Estimates for ideal, clean interfaces

Compound  Theory  Remark  Work of separation [J m-2]
film of cubic TaC(100) on orthorhombic LaYO₃(001)  ML-r²SCAN+rVV10  this method failed a lab check: work of separation  1.52
film of trigonal SrMg₂Bi₂(101̄1) on orthorhombic Si₂N₂O(010)  ML-r²SCAN+rVV10  -  1.56
Pm-3m YbHg(111) on P63mc AlN(10-10)  ML-r²SCAN+rVV10  this method failed a lab check: work of separation  1.88
film of chalcopyrite AgInTe₂(110) on cubic ScNiBi(110)  ML-r²SCAN+rVV10  -  1.6
film of monoclinic Hf₂Te(100) on orthorhombic YCuS₂(100)  ML-r²SCAN+rVV10  this method failed a lab check: work of separation  0.91
Fm-3m PrH2(110) on Fddd RuAl2(001)  ML-r²SCAN+rVV10  this method failed a lab check: work of separation  1.78
film of hexagonal WN(101̄0) on rhombohedral RbLaS₂(0001)  ML-r²SCAN+rVV10  this method failed a lab check: work of separation  0.28
film of orthorhombic RuB₂(001) on trigonal CaMg₂Sb₂(101̄1)  ML-r²SCAN+rVV10  this method failed a lab check: work of separation  2
film of cubic CoAl(110) on cubic SiGe(110)  ML-r²SCAN+rVV10  this method failed a lab check: work of separation  3.04
film of tetragonal MoO₂(100) on MAX-phase Ti₂AlN(101̄0)  ML-r²SCAN+rVV10  -  2.01
film of trigonal CaZn₂As₂(0001) on tetragonal HfO₂(101)  ML-r²SCAN+rVV10  -  0.79
film of L12 HfIr₃(111) on hexagonal AlN(112̄0)  ML-r²SCAN+rVV10  this method failed a lab check: work of separation  2.88
film of cubic LaMg₂(111) on orthorhombic CoB(001)  ML-r²SCAN+rVV10  -  3.8
film of hexagonal Nb₄AlC₃(0001) on rhombohedral LiRhO₂(0001)  ML-r²SCAN+rVV10  this method failed a lab check: work of separation  1.89
P-62m Pt2Ge(10-10) on Pnma Sr3SiO(100)  ML-r²SCAN+rVV10  this method failed a lab check: work of separation  2.33
CuPd(110) on Re-ended ReB2(0001) (rhenium diboride structure)  ML-r²SCAN+rVV10  this method has passed no lab check, and failed one on pairs that react  4.36
film of orthorhombic LiC(101) on trigonal CaZn₂P₂(101̄1)  ML-r²SCAN+rVV10  -  0.86
film of L12 ScRh₃(110) on orthorhombic PtGe₂(010)  ML-r²SCAN+rVV10  -  3.59
P31c Ge3N4(10-10) on I-42d CuInSe2(110)  ML-r²SCAN+rVV10  -  1.52
film of CaCu5-type ThIr₅(0001) on CsCl-type NdHg(111)  ML-r²SCAN+rVV10  -  4.54
Pbcn V2C(010) on I4/mmm Li2CN2(101)  ML-r²SCAN+rVV10  this method failed a lab check: work of separation  1.48
CuAu(101) bonded to TiAl-ended antiperovskite-type Ti₃AlN(111)  ML-r²SCAN+rVV10  this method has passed no lab check, and failed one on pairs that react  3.65
Fm-3m Rh(111) on Fm-3m ThGe(100)  ML-r²SCAN+rVV10  -  3.77
film of fcc Pt(111) on rhombohedral Bi(0001)  ML-r²SCAN+rVV10  -  1.61